Estimates for ideal, clean interfaces

Fd-3m LuRh2(110) on Pnma HfSi(001) by surrogate r2SCAN+rVV10 → work of separation W_sep 3.9 J m⁻²
Ag(001)/Sc-terminated ScB2(11−21) (aluminium diboride type) by surrogate r2SCAN+rVV10 (remark: this method has passed no lab check, and failed one on pairs that react) → work of separation W_sep 1.84 J m⁻²
Pmmn Cu3Al(100) on P63/mmc Mg(10-10) by surrogate r2SCAN+rVV10 → work of separation W_sep 2.01 J m⁻²
Fm-3m HfN(100) on Fm-3m Mg2Ge(111) by surrogate r2SCAN+rVV10 (remark: this method failed a lab check: work of separation) → work of separation W_sep 1.09 J m⁻²
Fd-3m LuRh2(110) on Fm-3m La(110) by surrogate r2SCAN+rVV10 → work of separation W_sep 3.5 J m⁻²
Cmcm Zr3AlN(010) on P4/nmm TmOI(001) by surrogate r2SCAN+rVV10 (remark: this method failed a lab check: work of separation) → work of separation W_sep 1.07 J m⁻²
Pbcm TlF(100)/P6_3mc ZnO(10-10) by surrogate r2SCAN+rVV10 → work of separation W_sep 0.58 J m⁻²
Im-3m Fe(111) on Cmcm CrB(010) by surrogate r2SCAN+rVV10 → work of separation W_sep 4.52 J m⁻²
P6_3/mmc Cd(10-11)/F-43m BN(110) by surrogate r2SCAN+rVV10 (remark: this method failed a lab check: work of separation) → work of separation W_sep 0.55 J m⁻²
Fd-3m LaRh2(111)/Pm-3m ZrIr3(100) by surrogate r2SCAN+rVV10 → work of separation W_sep 3.79 J m⁻²
P-3m1 Sc2C(0001)/Pm-3m NiAl(110) by surrogate r2SCAN+rVV10 → work of separation W_sep 3.28 J m⁻²
Sc(0001)/VC(110) (rock salt type) by surrogate r2SCAN+rVV10 (remark: this method has passed no lab check, and failed one on pairs that react) → work of separation W_sep 5.29 J m⁻²
Fm-3m Yb(100)/Pm-3m NdCd(100) by surrogate r2SCAN+rVV10 → work of separation W_sep 2 J m⁻²
Pb(111) on MoO2(100) (tugarinovite structure) by surrogate r2SCAN+rVV10 (remark: this method has passed no lab check, and failed one on pairs that react) → work of separation W_sep 0.63 J m⁻²
Fm-3m SrF2(110)/I-42d CuGaSe2(110) by surrogate r2SCAN+rVV10 → work of separation W_sep 0.67 J m⁻²
Fm-3m Co2FeAl(111) on P21/m NbSe3(10-1) by surrogate r2SCAN+rVV10 → work of separation W_sep 1.79 J m⁻²
Cmcm Hf3AlN(001)/I-42d AgGaTe2(101) by surrogate r2SCAN+rVV10 (remark: this method failed a lab check: work of separation) → work of separation W_sep 2.07 J m⁻²
Pmmn Cu3Sn(100)/Fm-3m Cu(100) by surrogate r2SCAN+rVV10 → work of separation W_sep 2.72 J m⁻²
Im-3m W(100) on R-3m MgCN2(01-12) by surrogate r2SCAN+rVV10 (remark: this method failed a lab check: work of separation) → work of separation W_sep 2.12 J m⁻²
P63/mmc WB2(10-12) on Pbam PbZrO3(011) by surrogate r2SCAN+rVV10 (remark: this method failed a lab check: work of separation) → work of separation W_sep 1.62 J m⁻²
Fd-3m LuRh2(100)/P6_3mc AlN(11-20) by surrogate r2SCAN+rVV10 (remark: this method failed a lab check: work of separation) → work of separation W_sep 2.79 J m⁻²
Cmcm TiSi2(010)/Pnnm Zr2Se(010) by surrogate r2SCAN+rVV10 → work of separation W_sep 3.18 J m⁻²
Sr(111)/NbC(110) (rock salt type) by surrogate r2SCAN+rVV10 (remark: this method has passed no lab check, and failed one on pairs that react) → work of separation W_sep 2.45 J m⁻²
Cmcm TiSi2(010)/P2_1/m ZrSe3(001) by surrogate r2SCAN+rVV10 (remark: this method failed a lab check: work of separation) → work of separation W_sep 1.6 J m⁻²
Im-3m K(100)/P2_1/c Co2Al9(001) by surrogate r2SCAN+rVV10 → work of separation W_sep 0.92 J m⁻²
F-43m GaAs(111)B/P4/mmm K2PdCl4(100) by surrogate r2SCAN+rVV10 → work of separation W_sep 0.23 J m⁻²
Pm-3m PrCd(111)/R3m MoS2(0001) by surrogate r2SCAN+rVV10 (remark: this method failed a lab check: work of separation) → work of separation W_sep 1.38 J m⁻²
Pm-3m TiRu(111)/P-6m2 GaSe(0001) by surrogate r2SCAN+rVV10 (remark: this method failed a lab check: work of separation) → work of separation W_sep 1.53 J m⁻²
I4/mcm TlSe(211) on I4/mmm Na2HgO2(001) by surrogate r2SCAN+rVV10 → work of separation W_sep 0.34 J m⁻²
Pa-3 PdAs2(111)/Pm-3m FeRh(111) by surrogate r2SCAN+rVV10 → work of separation W_sep 3.25 J m⁻²
P6_3/mmc MnSb(10-10)/Fm-3m CaSe(100) by surrogate r2SCAN+rVV10 (remark: this method failed a lab check: work of separation) → work of separation W_sep 0.36 J m⁻²
P6/mmm YGa2(10-11) on Fm-3m ThSe(100) by surrogate r2SCAN+rVV10 → work of separation W_sep 1.34 J m⁻²